Task: estimate the ML-r²SCAN result for Ag2S2O5 (space group P312, #149) (remark: without LO-TO splitting).
Answer: highest Γ-point phonon frequency 1118 cm^-1

Q: What does ML-r2SCAN+rVV10 give for amorphous Al51Ti28B21 oxide (remark: a learned potential made the glass)?
A: The density (d) is 3.17 g/cm³.